Estimates, from a fitted model

ML-estimated in-plane lattice constant [angstroms]
Tm2FeS4 (Fd-3m): 10.90
Tl₅Se₃ (No. 87): 9.13
GaReP (P4/nmm): 3.966
CuSr₂SeO₆ (No. 164): 5.201
CuMo₆S₈ (No. 148): 9.38
FePtF6 (R-3m): 4.892
Rb0.99Na0.01NdS2 (R-3m): 4.187
Cs₉.₇₅Na₀.₂₅Ga₉H₂₅ (No. 193): 9.93